{"compound": "Ta-Cu-Zn compound Ta6Cu8Zn15", "space_group": "Fm-3m, #225", "method": "ML-r²SCAN", "electronic DOS at the Fermi energy [per eV per atom]": 0.325}
{"compound": "Bi-V-Ir compound BiV5Ir2", "space_group": "P-4m2, #115", "method": "ML-r²SCAN", "electronic DOS at the Fermi energy [per eV per atom]": 0.621}
{"compound": "La7YHo2Ag2S4", "space_group": "P4/nmm", "method": "ML-r²SCAN+rVV10", "electronic DOS at the Fermi energy [per eV per atom]": 0.74}
{"compound": "Ba3Mg4ZnNiSn6", "space_group": "P4/mmm", "method": "ML-r²SCAN", "electronic DOS at the Fermi energy [per eV per atom]": 0.333}